Rough figures, taken from calculations and perturbed at random.

Result for Zn replacing Ge or Si at the interface between Si0.5Ge0.5 and the Si(001) substrate (areal density 1.69 × 10¹⁴ cm⁻²) (remark: the alloy is an ordered stand-in), approximate r²SCAN level, segregation energy (from the interior of Si0.5Ge0.5): about 0.08 eV.
The predicted segregation energy (from the interior of Ge) for S in place of Ge or Si at the interface of Ge on Si(110) (1.59×10¹⁴ per cm²), using approximate r²SCAN, is -0.02 eV.
With the approximate HSE functional, the segregation energy (from the interior of Si0.25Ge0.75) for Te_Ge or Te_Si at the Ge/Si0.25Ge0.75(001) heterointerface (areal density 1.59 × 10¹⁴ cm⁻²) (remark: the alloy is an ordered stand-in) works out to about -0.02 eV.
According to approximate HSE, the segregation energy (from the interior of Al0.25Ga0.75N) for substitutional S on the N site at the Al0.25Ga0.75N/GaN(0001) interface (areal density 2.85 × 10¹⁴ cm⁻²) equals about -0.14 eV.
The segregation energy (from the interior of GaN) that approximate r²SCAN assigns to substitutional Bi on the N site at the In0.25Ga0.75N/GaN(0001) interface (areal density 2.85 × 10¹⁴ cm⁻²) is -0.7 eV.
With exchange and correlation described by approximate HSE, the segregation energy (from the interior of Ge) for Sn in place of Ge at the interface of GaAs on Ge(001) (1.55×10¹⁴ per cm²) is -0.21 eV.
For Al- or Ga-site Si at the Al0.25Ga0.75N-on-GaN(0001) interface (areal density 0.95 × 10¹⁴ cm⁻²), the segregation energy (from the interior of GaN) expected from approximate r²SCAN is 0.1 eV.
Density functional theory with approximate r²SCAN puts the segregation energy (from the interior of In0.5Ga0.5As) for Ga- or In-site Cd at the In0.5Ga0.5As-on-InP(001) interface (areal density 0.72 × 10¹⁴ cm⁻²) at 0.04 eV.
Approximate r²SCAN | Tl replacing Ge or Si at the interface between Si0.75Ge0.25 and the Si(110) substrate (areal density 0.6 × 10¹⁴ cm⁻²) (remark: the alloy is an ordered stand-in) | segregation energy (from the interior of Si) | about -0.02 eV
At the approximate r²SCAN level, the segregation energy (from the interior of Si0.75Ge0.25) for Se replacing Ge or Si at the interface between Si0.75Ge0.25 and the Si(110) substrate (areal density 0.6 × 10¹⁴ cm⁻²) (remark: the alloy is an ordered stand-in) is 0.0 eV.
Using approximate r²SCAN, we find that the segregation energy (from the interior of Si0.5Ge0.5) for Al replacing Ge or Si at the interface between Si0.5Ge0.5 and the Si(001) substrate (areal density 0.84 × 10¹⁴ cm⁻²) (remark: the alloy is an ordered stand-in) is about 0.1 eV.
Within the approximate HSE approximation, the segregation energy (from the interior of Si0.75Ge0.25) for B replacing Ge or Si at the interface between Si0.75Ge0.25 and the Si(001) substrate (areal density 1.69 × 10¹⁴ cm⁻²) (remark: the alloy is an ordered stand-in) takes the value 0.1 eV.
The approximate HSE segregation energy (from the interior of Si) for Mg replacing Ge or Si at the interface between Si0.5Ge0.5 and the Si(110) substrate (areal density 1.19 × 10¹⁴ cm⁻²) (remark: another sort of site lies lower; the alloy is an ordered stand-in) is about -0.61 eV.
